# Learned estimates of DFT results for known or invented materials (not simulated directly)

Calculations on a film of YAl on Al2O3 with ML-r²SCAN (remark: a learned potential made the glass) yield an unrelaxed work of adhesion of 2.72 J m-2.
With ML-r2SCAN+rVV10, we obtain for a (010) slab of Cs3KCu2P2 in Pm, no. 6 an E_surf of 0.34 J m-2.